Values estimated by a neural network (not calculations)

CaLaAl2Co4Pt2 (I4/mmm), (103) face
functional: ML-RPBE
RPBE-calculated carbon adsorption energy ΔE_C*: 1.94 eV

Ba-Rh-Al compound Ba2Rh2Al (C2/c), (11-1) face
functional: ML-RPBE
RPBE-calculated carbon adsorption energy ΔE_C*: 2.32 eV

HfTi2Se (C2/m), (001) surface
functional: an ML model of the study of adsorption in HSE06+D4 (starting from r2SCAN's structures)
HSE06+D4 adsorption energy of hydrogen: -1.51 eV

La3As2Te (C2/m), (20-1) surface
functional: ML-r²SCAN
E_ads(S) from r2SCAN: -1.87 eV

Cu-Ga compound Cu3Ga (Pm-3n), (100) face
functional: an ML model of the study of adsorption in HSE06 (starting from r2SCAN's structures)
E_ads of OH (HSE06): -0.09 eV

Hf-Au-In compound Hf2Au2In (P4_2/mnm), (100) face
functional: ML-RPBE
RPBE-calculated oxygen adsorption energy ΔE_O*: -2.21 eV

Sc2MgGaC (P4/mmm), (221) surface
functional: an ML model of the study of adsorption in HSE06 (starting from r2SCAN's structures)
E_ad of Cl using HSE06: -2.71 eV

Y-Ir-In compound Y3Ir2In4 (P-6), (10-10) face
functional: ML-RPBE
energy of adsorption of CH3 (GGA-RPBE): 0.47 eV

Pt-Mn-Al compound Pt4Mn3Al (I4/mmm), (114) face
functional: ML-RPBE
RPBE-calculated hydrogen adsorption energy ΔE_H*: -0.34 eV

V-Ru-Rh compound VRu8Rh19 (P3m1), (0001) face
functional: ML-BEEF-vdW, on RPBE's structures
ΔE_ads of H* (DFT, BEEF-vdW): -0.40 eV

CoCrO3 (C2/c), (100) surface
functional: ML-RPBE
RPBE-calculated chlorine adsorption energy ΔE_Cl*: -0.36 eV

Li2CaAg (Pnna), (001) surface
functional: an ML model of the study of adsorption in HSE06 (starting from r2SCAN's structures)
E_ad of H using HSE06: -0.60 eV

MgSc2ZrTe6 (P-31m), (11-20) surface
functional: an ML model of the study of adsorption in HSE06+D4 (starting from r2SCAN+rVV10's structures)
CO adsorption energy (HSE06+D4): -0.84 eV

Sc-Ag compound ScAg3 (Pm-3m), (100) face
functional: an ML model of the study of adsorption in HSE06+D4 (starting from r2SCAN's structures)
HSE06+D4 adsorption energy of sulfur: -2.89 eV

strontium lanthanum carbide (Sr4La5C18) (C2/m), (31-1) face
functional: an ML model of the study of adsorption in HSE06+D4 (starting from r2SCAN+rVV10's structures)
CO adsorption energy (HSE06+D4): -1.04 eV

GaGeO (R-3m), (0001) surface
functional: an ML model of the study of adsorption in HSE06 (starting from r2SCAN+rVV10's structures)
E_ads of CO (HSE06): -0.06 eV

FeZrSbO6 (P4_2nm), (110) face
functional: ML-r²SCAN
DFT-r2SCAN CO adsorption energy: -0.78 eV

Hf9ZrSe8N7 (Cc), (010) face
functional: ML-RPBE
energy of adsorption of OH (GGA-RPBE): -1.63 eV

zirconium nitride (Zr3N) (R-3m), (0001) face
functional: ML-RPBE
RPBE-calculated hydrogen adsorption energy ΔE_H*: -1.19 eV

magnesium hydride (MgH) (Fm-3m), (210) face
functional: ML-r²SCAN
E_ads(F) from r2SCAN: -2.36 eV

lanthanum rhodium tungsten oxide (LaRhWO6) (Pna2_1), (120) face
functional: an ML model of the study of adsorption in HSE06+D4 (starting from r2SCAN's structures)
NH3 adsorption energy (HSE06+D4): -2.21 eV

NaLi2ErO3 (P21/c), (001) surface
functional: ML-r²SCAN
E_ads(H) from r2SCAN: 0.77 eV

calcium protactinium tin silicide (CaPa2SnSi4) (Amm2), (010) face
functional: an ML model of the study of adsorption in HSE06 (starting from r2SCAN's structures)
E_ads of CO (HSE06): -0.96 eV

Fe-Rh-Ir compound Fe6Rh5Ir (Cmc2_1), (100) face
functional: ML-RPBE
RPBE-calculated hydrogen adsorption energy ΔE_H*: -0.51 eV

Co7TiO12 (P1), (110) surface
functional: ML-RPBE
RPBE-calculated oxygen adsorption energy ΔE_O*: 2.28 eV

palladium platinum antimonide (Pd4Pt7Sb) (C2/m), (100) face
functional: ML-r²SCAN
DFT-r2SCAN H2O adsorption energy: -0.48 eV

Ce-Ti-Al compound CeTi2Al4 (I4/mmm), (110) face
functional: an ML model of the study of adsorption in HSE06+D4 (starting from r2SCAN's structures)
HSE06+D4 adsorption energy of hydrogen: -0.91 eV

Ag-Zn-In compound Ag2ZnIn (Cmcm), (111) face
functional: an ML model of the study of adsorption in HSE06+D4 (starting from r2SCAN's structures)
CO adsorption energy (HSE06+D4): -0.33 eV

Mo2SiO5 (C2/m), (010) face
functional: an ML model of the study of adsorption in HSE06 (starting from r2SCAN's structures)
E_ads of OH (HSE06): -1.16 eV

Ce2Cr4Si3C3 (I-43d), (100) face
functional: ML-r²SCAN
DFT-r2SCAN OH adsorption energy: -2.09 eV

Ba6Y4Al5Cu5 (P21/m), (112) surface
functional: ML-RPBE
energy of adsorption of OOH (GGA-RPBE): 1.39 eV

hafnium scandium boride (HfSc2B2) (P4/mbm), (201) face
functional: an ML model of the study of adsorption in HSE06+D4 (starting from r2SCAN's structures)
HSE06+D4 adsorption energy of fluorine: -3.11 eV